Values estimated by a neural network for materials that may not exist (not simulated directly).

With ML-r²SCAN+rVV10 with HSE06 band edges, we obtain for R3̄ Y₆WO₁₂ (101̄1) contacted by Pm3̄m NdCd (100) (remark: this method failed a lab check; 4f levels left out) an electron barrier of 0.24 eV.